(10-14) Ga4 Ir4 Nd1 Rb1 surface (space group P-3m1)
functional: ML-r2SCAN
surface energy: 1.0 J/m2

(02-21) Ir1 Ru3 surface (space group R3m)
functional: ML-r2SCAN
surface energy: 3.1 J/m2